A machine-learned model estimated all of the following values to approximate the stated functional; they are not calculations or measurements. Some random noise has been added.

As for the nearest-neighbour configuration of a single Ru interstitial and the Al_i defect in SiGe, ordered as zinc blende (the real alloy is random), the pair binding energy (energy of the isolated neutral defects minus that of the neutral pair) with estimated HSE06 comes out at 1.32 eV.
At the estimated HSE06 level, the neutral binding energy (referenced to the two isolated neutral defects, positive if pairing is favoured) for a single Cu interstitial next to a single Cr atom replacing Si in SiGe, ordered as zinc blende (the real alloy is random) is 1.82 eV.
For an interstitial Cr atom attached to the P2V cluster in silicon (remark: all defects neutral), we find the estimated HSE06 interstitial-to-cluster binding energy to be about 3.2 eV.
We report the estimated HSE06 binding energy (energy released when two neutral defects form a neutral pair) for an interstitial Ti atom paired with Zr occupying one Si site at nearest-neighbour distance in silicon as 1.0 eV.
For the binding energy of the nearest-neighbour pair of a single S interstitial and an extra Pd atom between lattice sites in Ge (remark: all defects neutral), estimated HSE06 yields about 1.1 eV.
Within the estimated HSE06 approximation, the stepwise interstitial binding energy for the Fe_i defect added to a monovacancy with three N substituted in its first shell in germanium (remark: all defects neutral) takes the value 1.9 eV.
The estimated HSE06 data give the interstitial trapping energy for the defect in silicon made by adding an extra Ag atom between lattice sites to a vacancy with three Te on neighbouring lattice sites (remark: all defects neutral) as about 2.44 eV.
Our estimated HSE06 estimate of the overall binding energy for a single Mg3CV defect in silicon (remark: all defects neutral) is about 4.8 eV.
In estimated HSE06, the overall binding energy associated with the vacancy-dopant cluster Mg2Al2V in silicon (remark: all defects neutral) is 5.90 eV.
For the Cu interstitial added to the vacancy-centred Zn4V cluster in Ge (Fd-3m), we find the estimated HSE06 neutral-interstitial binding energy to be 2.0 eV.
The short answer is that the estimated HSE06 pair dissociation energy (energy needed to split the neutral pair into isolated neutral defects) for an extra Sc atom between lattice sites next to the Ca-on-Ge substitution in SiGe (F-43m) is about 2.8 eV.
Estimated HSE06 | a vacancy whose nearest neighbours include two S in Ge (Fd-3m) with the Ta_i defect attached (remark: all defects neutral) | incremental interstitial binding energy | about 2.55 eV
Evaluating the interstitial trapping energy (energy before capture minus energy after, neutral charge states throughout) for Cu at an interstitial site held at the Bi4V complex in Si (Fd-3m) with estimated HSE06 gives 0.8 eV.
The estimated HSE06 prediction for the total neutral-cluster binding energy of a dopant-vacancy complex of composition Sb2BeV in Si is 4.59 eV.
Density functional theory with estimated HSE06 puts the neutral-pair binding energy (positive when the pair is more stable than its separate neutral parts) for the nearest-neighbour pair of the Cd_Si substitutional defect and Ba at a site normally held by Si in SiGe at 0.8 eV.
